Estimates, from a fitted model

Actually the ML-estimated Debye temperature of SrYb2Al2 is 211 K. Actually the ML-estimated Debye temperature of Ir₃Mo₂Gd₂ is 216 K.